Output of a DFT surrogate for known or invented materials (not simulated directly).

[ML-r2SCAN+rVV10 with HSE06 band edges] cubic SiGe(110)/orthorhombic Ta3N5(001) heterointerface: band offset VBM(SiGe) − VBM(Ta3N5) = 1.86 eV